Estimates, from a fitted model

Columns: ML-estimated Debye temperature [K]; ML-estimated shear modulus [GPa]; ML-estimated melting point [kelvins]
CdCeMg (No. 189) = 196, 19.4, 1031
LiNi2Si = 455, 64, 1497
B6Fe8Sr3 = 438, 67, 1592
BiOPrSTe = 196, 26.7, 1355
Br2STa = 155, 15.1, 929
LaIn2.7Sn0.3 = 204, 26.8, 1259
V0.2Ta0.8 = 254, 63, 2594
Ni2Ti = 440, 82, 1535
B3Cr7 = 802, 184, 2113
H24Ni3O4Re12Sr6 = 302, 44.5, 1130
Hf2Ir = 185, 43.1, 2241
BaI = 134, 10.6, 1216
Mg2C (dimagnesium carbide) = 795, 88, 1838
AgAs2Zn = 235, 26.5, 912
As5Ce3Zr (No. 193) = 263, 47.9, 1997
Cd8Pb4Yb = 139, 16.6, 629
Ni0.782Co0.068V2Se4 = 268, 37.2, 1299
B2Ce4Cl2FeO9 = 368, 44.1, 1793
Au4Ca3Ge4 = 224, 28.6, 1221
Zr2Ni0.82Fe0.18 = 224, 24.1, 1341
LiZnAsO4 = 385, 28.3, 1278
IrSm = 202, 34.3, 1922
I4/mmm KTe2Pt2 = 143, 13.1, 1134
P63/mmc B2N = 1087, 126, 1626